Estimates for ideal, clean interfaces

{"formula": "tetragonal Sn(100) on hexagonal YB₂(11-20)", "xc": "estimated r2SCAN+rVV10", "work of separation [J/m²]": 1.85}
{"formula": "P63/mmc AuSn(0001) on Im-3m Cs(110)", "xc": "estimated r2SCAN+rVV10", "work of separation [J/m²]": 0.93}
{"formula": "cubic GaN(110) on cubic PbTe(100)", "xc": "estimated r2SCAN+rVV10", "work of separation [J/m²]": 1.06}
{"formula": "tetragonal IrO₂(101) on trigonal CaCd₂As₂(0001)", "xc": "estimated r2SCAN+rVV10", "remark": "this method failed a lab check: work of separation", "work of separation [J/m²]": 1}
{"formula": "cubic PtSn₂(110) on cubic Al(110)", "xc": "estimated r2SCAN+rVV10", "work of separation [J/m²]": 1.54}
{"formula": "Fm-3m Co2MnSn(111) on Fm-3m TiC(100)", "xc": "estimated r2SCAN+rVV10", "work of separation [J/m²]": 3.53}
{"formula": "cubic YNiSb(110) on tetragonal HgCdTe₂(112) [zincblende (110)]", "xc": "estimated r2SCAN+rVV10", "work of separation [J/m²]": 1.68}
{"formula": "Pb(111) on ZnO(10−10) (wurtzite structure)", "xc": "estimated r2SCAN+rVV10", "remark": "this method failed a lab check: a work of adhesion's change between two substrates", "work of separation [J/m²]": 0.77}
{"formula": "La(111) on VC(110) (rock salt structure)", "xc": "estimated r2SCAN+rVV10", "remark": "this method has passed no lab check, and failed one on pairs that react", "work of separation [J/m²]": 3.84}
{"formula": "Pm-3m TiTc(100) on P6222 CrSi2(10-10)", "xc": "estimated r2SCAN+rVV10", "remark": "this method failed a lab check: work of separation", "work of separation [J/m²]": 6.19}
{"formula": "tetragonal MgGeAs₂(100) on monoclinic Ga₂O₃(100)", "xc": "estimated r2SCAN+rVV10", "work of separation [J/m²]": 0.55}
{"formula": "hexagonal PtSn(10-10) on tetragonal Nb₃Si₂(100)", "xc": "estimated r2SCAN+rVV10", "work of separation [J/m²]": 2.73}
{"formula": "tetragonal BaMoO₄(101) on orthorhombic CaCl₂(010)", "xc": "estimated r2SCAN+rVV10", "work of separation [J/m²]": 0.28}
{"formula": "cubic Ti₃AlN(110) on rhombohedral B(11-20)", "xc": "estimated r2SCAN+rVV10", "remark": "this method failed a lab check: work of separation", "work of separation [J/m²]": 4.68}
{"formula": "Pm-3m YPd3(100) on P63/mmc K3As(10-11)", "xc": "estimated r2SCAN+rVV10", "remark": "this method failed a lab check: work of separation", "work of separation [J/m²]": 1.45}
{"formula": "Pmmn TaNi3(010) on P63/mmc RhTe(10-10)", "xc": "estimated r2SCAN+rVV10", "work of separation [J/m²]": 3.01}
{"formula": "Os(0001) on Cu2O(111) (cuprite structure)", "xc": "estimated r2SCAN+rVV10", "remark": "this method failed a lab check: a work of adhesion's change between two substrates", "work of separation [J/m²]": 2.73}
{"formula": "cubic AgBr(100) on trigonal MgAl₂C₂(10-11)", "xc": "estimated r2SCAN+rVV10", "work of separation [J/m²]": 0.93}
{"formula": "Cmcm AgCuS(001) on Fd-3m Si(111)", "xc": "estimated r2SCAN+rVV10", "work of separation [J/m²]": 2.32}
{"formula": "orthorhombic Cd₂GeAs₄(100) on rhombohedral KErTe₂(0001)", "xc": "estimated r2SCAN+rVV10", "work of separation [J/m²]": 0.33}
{"formula": "hexagonal Mg(10-10) on hexagonal Ti₅Si₃(10-10)", "xc": "estimated r2SCAN+rVV10", "work of separation [J/m²]": 2.25}
{"formula": "hexagonal BeO(10-10) on rhombohedral RbHoS₂(10-14)", "xc": "estimated r2SCAN+rVV10", "work of separation [J/m²]": 0.78}
{"formula": "cubic HfRu(110) on tetragonal CuGaSe₂(110)", "xc": "estimated r2SCAN+rVV10", "remark": "this method failed a lab check: work of separation", "work of separation [J/m²]": 2.28}
{"formula": "R-3m Ti5Al2C3(0001) on F-43m BP(111)B", "xc": "estimated r2SCAN+rVV10", "remark": "this method failed a lab check: work of separation", "work of separation [J/m²]": 3.97}
{"formula": "Pnma NdScO3(001) on P-3m1 CaCd2As2(0001)", "xc": "estimated r2SCAN+rVV10", "work of separation [J/m²]": 0.79}
{"formula": "orthorhombic Y₄C₅(010) on orthorhombic Ni₂Si(001)", "xc": "estimated r2SCAN+rVV10", "work of separation [J/m²]": 3.34}
{"formula": "Pnnm CuSe2(010) on Fd-3m ZrMo2(110)", "xc": "estimated r2SCAN+rVV10", "work of separation [J/m²]": 3.89}
{"formula": "R-3m RbErS2(0001) on P-421m BaS3(100)", "xc": "estimated r2SCAN+rVV10", "work of separation [J/m²]": 0.49}
{"formula": "cubic HoTl(100) on cubic LiF(100)", "xc": "estimated r2SCAN+rVV10", "remark": "this method failed a lab check: work of separation", "work of separation [J/m²]": 0.6}
{"formula": "tetragonal ZrO₂(001) on orthorhombic ScAlN₂(010) [wurtzite (10-10)]", "xc": "estimated r2SCAN+rVV10", "work of separation [J/m²]": 2.09}
{"formula": "orthorhombic ZrSi₂(001) on tetragonal BaO₂(001)", "xc": "estimated r2SCAN+rVV10", "remark": "this method failed a lab check: work of separation", "work of separation [J/m²]": 1.37}
{"formula": "tetragonal Ga₂AsP(100) [zincblende (110)] on orthorhombic AlGaN₂(100) [wurtzite (11-20)]", "xc": "estimated r2SCAN+rVV10", "work of separation [J/m²]": 1.43}